Machine-learning estimates, not calculations

formula & functional & remark & work of separation W$_{sep}$ [J/m^2] \\
\hline
Mn$_2$Au (110) [I4/mmm]/ZnCr$_2$O$_4$ (100) [Fd$\bar{3}$m] junction & surrogate r²SCAN+rVV10 & this method failed a lab check: work of separation & 2.31 \\
CrO$_2$ (110) [P4$_2$/mnm]/MgAg (110) [Pm$\bar{3}$m] junction & surrogate r²SCAN+rVV10 & - & 2.43 \\
ZrRh$_3$ (100) [Pm$\bar{3}$m]/BeO (0001)B [P6$_3$mc] junction & surrogate r²SCAN+rVV10 & this method failed a lab check: work of separation & 1.51 \\
YGe (010) [Cmcm]/ZnGa$_2$O$_4$ (110) [Fd$\bar{3}$m] junction & surrogate r²SCAN+rVV10 & this method failed a lab check: work of separation & 1.86 \\
MgSiAs$_2$ (101) [I$\bar{4}$2d]/AgAlO$_2$ (10$\bar{1}$0) [P6$_3$/mmc] junction & surrogate r²SCAN+rVV10 & - & 1.17 \\
Hf$_3$Ge$_2$ (110) [P4/mbm]/InP (110) [F$\bar{4}$3m] junction & surrogate r²SCAN+rVV10 & this method failed a lab check: work of separation & 2.5 \\
RuSb$_2$ (010) [Pnnm]/Mg$_2$GeO$_4$ (111) [Fd$\bar{3}$m] junction & surrogate r²SCAN+rVV10 & - & 1.76 \\
IrGe$_4$ (10$\bar{1}$0) [P3$_1$21]/Nd$_2$O$_2$Se (01$\bar{1}$1) [P$\bar{3}$m1] junction & surrogate r²SCAN+rVV10 & this method failed a lab check: work of separation & 0.97 \\
TiAl$_3$ (101) [I4/mmm]/LuNbO$_4$ (010) [C2/c] junction & surrogate r²SCAN+rVV10 & this method failed a lab check: work of separation & 1.43 \\
Fdd2 Y3Ge5(001) on Fm-3m Al(100) & surrogate r²SCAN+rVV10 & - & 2.05 \\
CuAu$_3$ (110) [Pm$\bar{3}$m]/ZnO (11$\bar{2}$0) [P6$_3$mc] junction & surrogate r²SCAN+rVV10 & this method failed a lab check: work of separation & 1.41 \\
NiSb (0001) [P6$_3$/mmc]/SrHg (100) [Pm$\bar{3}$m] junction & surrogate r²SCAN+rVV10 & - & 2.22 \\
Mo (111) [Im$\bar{3}$m]/Sb$_2$Te (0001) [P$\bar{3}$m1] junction & surrogate r²SCAN+rVV10 & - & 2.82 \\
Nb (110) [Im$\bar{3}$m]/V$_5$Si$_3$ (100) [I4/mcm] junction & surrogate r²SCAN+rVV10 & - & 4.4 \\
P-6m2 MoC(10-10) on Pnma Sr2Sn(100) & surrogate r²SCAN+rVV10 & this method failed a lab check: work of separation & 1.53 \\
P63/mmc Cd(0001) on Cmcm SrSn(111) & surrogate r²SCAN+rVV10 & - & 0.97 \\